Output of a DFT surrogate for possibly hypothetical materials (not first-principles results)

cubic GaPtRhSc in F$\bar{4}$3m, cubic, neutral V$_{Ga}$ defect, Ga-rich / ML-r2SCAN / defect formation energy: 1.7 eV
hexagonal AlSr$_6$N$_5$ in P6$_3$/mcm, hexagonal, neutral V$_{N}$ defect, N-rich / ML-r2SCAN / defect formation energy: 1.3 eV
Mg2TaN2 in R-3m, neutral Ta vacancy, Ta-rich / ML-r2SCAN / defect formation energy: 2.3 eV
triclinic SnZr$_2$O$_5$ in P$\bar{1}$, triclinic, neutral V$_{O}$ defect, O-rich / ML-r2SCAN / defect formation energy: 5.3 eV
La4Ag3Pd in R-3m, neutral La vacancy, La-rich / ML-r2SCAN / defect formation energy: 1.7 eV
rhombohedral Fe$_2$LiRbCs$_4$F$_{12}$ in R$\bar{3}$m, rhombohedral, neutral V$_{Rb}$ defect, Rb-rich / ML-r2SCAN+U / defect formation energy: 6.0 eV
EuMg5 in P6/mmm, neutral Eu vacancy, Eu-rich / ML-r2SCAN / defect formation energy: 2.1 eV
tetragonal GaNa$_2$BS$_4$ in I$\bar{4}$, tetragonal, neutral V$_{Na}$ defect, Na-rich / ML-r2SCAN / defect formation energy: 3.1 eV
V2Ge2O9 in Cc, neutral Ge vacancy, Ge-rich / ML-r2SCAN / defect formation energy: 9.0 eV
ScTi4N4 in I4/m, neutral N vacancy, N-rich / ML-r2SCAN / defect formation energy: 4.0 eV
tetragonal Mg$_5$Se$_4$S in I$\bar{4}$, tetragonal, neutral V$_{Mg}$ defect, Mg-rich / ML-r2SCAN+rVV10 / defect formation energy: 5.8 eV
CaPd2As2 in I4/mmm, neutral Ca vacancy, Ca-rich / ML-r2SCAN / defect formation energy: 3.4 eV
BaNiSn2O6 in R-3m, neutral O vacancy, O-rich / ML-r2SCAN / defect formation energy: 3.9 eV
orthorhombic Al$_4$SrO$_7$ in Pmn2$_1$, orthorhombic, neutral V$_{O}$ defect, O-rich / ML-r2SCAN / defect formation energy: 6.1 eV
rhombohedral Th$_5$P$_6$F$_2$ in R$\bar{3}$m, rhombohedral, neutral V$_{P}$ defect, P-rich / ML-r2SCAN / defect formation energy: 2.7 eV
Mg3ZnGa3 in C2/m, neutral Zn vacancy, Zn-rich / ML-r2SCAN / defect formation energy: 0.6 eV
triclinic Au$_3$Cu$_3$Al$_4$ in P$\bar{1}$, triclinic, neutral V$_{Au}$ defect, Au-rich / ML-r2SCAN / defect formation energy: 1.1 eV
Hf5ZrGe6 in C2/m, neutral Ge vacancy, Ge-rich / ML-r2SCAN / defect formation energy: 2.1 eV
orthorhombic AuPd$_2$Y in Pnma, orthorhombic, neutral V$_{Pd}$ defect, Pd-rich / ML-r2SCAN / defect formation energy: 1.3 eV
orthorhombic FeLiSe$_2$ in Pna2$_1$, orthorhombic, neutral V$_{Fe}$ defect, Fe-rich / ML-r2SCAN+rVV10 / defect formation energy: 3.2 eV
Pt11Ga6 in C222, neutral Pt vacancy, Pt-rich / ML-r2SCAN / defect formation energy: 0.4 eV
trigonal Cd$_2$CaO$_3$ in P$\bar{3}$m1, trigonal, neutral V$_{Ca}$ defect, Ca-rich / ML-r2SCAN / defect formation energy: 9.2 eV
ScTa7O19 in P2221, neutral O vacancy, O-rich / ML-r2SCAN / defect formation energy: 5.2 eV
tetragonal HgCdSi$_2$As$_4$ in I$\bar{4}$, tetragonal, neutral V$_{Cd}$ defect, Cd-rich / ML-r2SCAN / defect formation energy: 2.1 eV
tetragonal GeSe in P422, tetragonal, neutral V$_{Ge}$ defect, Ge-rich / ML-r2SCAN / defect formation energy: 0.8 eV
L10 PtMn, neutral V$_{Pt}$ defect, Pt-rich / ML-r2SCAN / defect formation energy: 2.6 eV
monoclinic Ba$_3$Te$_2$N$_2$ in P2$_1$/m, monoclinic, neutral V$_{N}$ defect, N-rich / ML-r2SCAN / defect formation energy: 1.6 eV
triclinic VFeO$_4$ in P$\bar{1}$, triclinic, neutral Vac$_{Fe}$ defect, Fe-rich / ML-r2SCAN+U / defect formation energy: 7.7 eV
triclinic MgSr$_3$Li in P$\bar{1}$, triclinic, neutral V$_{Sr}$ defect, Sr-rich / ML-r2SCAN / defect formation energy: 1.0 eV
rhombohedral SnCa$_4$O$_6$ in R$\bar{3}$c, rhombohedral, neutral V$_{O}$ defect, O-rich / ML-r2SCAN / defect formation energy: 5.0 eV
monoclinic Zr$_2$PbO$_6$ in C2/m, monoclinic, neutral V$_{O}$ defect, O-rich / ML-r2SCAN / defect formation energy: 1.8 eV
triclinic C$_{13}$H$_{14}$OS in P$\bar{1}$, triclinic, neutral V$_{O}$ defect, O-rich / ML-r2SCAN / defect formation energy: 2.8 eV